* Au(111)/KBr(110) (rock salt type) interface: ML-r2SCAN+rVV10 (remark: this method failed a lab check) work of separation 0.4 J/m²
* cubic ScTi3Ni12 (Im-3m, #229), Vac_Ni^{0}, Ni-rich: ML-DFT-r2SCAN formation energy 1.6 eV
* MnCr2CoSb4O16 (P-1): ML-DFT-HSE06 electronic permittivity 4.8
* TiO2(100) [P42/mnm] grown on tetragonal Zr3GeO8(001): ML-r2SCAN+rVV10 with HSE06 band edges valence offset (film less substrate) 0.8 eV
* monoclinic AgZr(BO3)2 (C2/c, #15): ML-DFT-HSE06 predicted band gap 1.8 eV
* NiAl(110)/HfSi(210) (FeB type) interface: ML-r2SCAN+rVV10 (remark: this method failed a lab check) work of separation 2.8 J/m²
* amorphous Y0.82Sr0.18O0.59N0.55: ML-r2SCAN with HSE06's shift (remark: a learned potential made the glass; this method failed a lab check) predicted Tauc gap 2.8 eV
* interface of LaSc0.75Ga0.25O3 with SrSn0.75Hf0.25O3 grown on SrTiO3(001): an ML model of a dielectric-dependent hybrid+SOC (remark: this method failed a lab check) electron barrier from the first layer into the second -1.5 eV
* trigonal Ca2LaSc2AlO8 (P3m1, #156): ML-DFT-r2SCAN formation energy -3.5 eV per atom
* triclinic C12H12F3RhO3Te (P1, #1): ML-r2SCAN+rVV10 shear modulus 5 GPa
* monoclinic CsAs(Si2O4)2·5H2O (P21/m, #11): ML-r2SCAN+U+rVV10 bulk modulus 28 GPa
* orthorhombic Ba6Ca2MgH12F6 (Cmce, #64): ML-DFT-r2SCAN predicted band gap 3.2 eV
* hexagonal YNi2Al (P63/mmc, #194): ML-DFT-PBEsol phonon-limited resistivity at 300 K 17 μΩ cm
* amorphous Al0.57Sr0.43O0.77N0.34: ML-r2SCAN+rVV10 (remark: a learned potential made the glass) formation energy -2.6 eV/atom
* Lu3Ga5O12 garnet, Co_Ga, growth conditions most conducive to defect formation: ML-r2SCAN with HSE06 band edges (remark: further charges may be stable) formation energy with Fermi level in mid gap 0.3 eV
* 1L ZrNCl in contact with Hf(0001): ML-r2SCAN+rVV10 unrelaxed work of separation 1.1 J/m²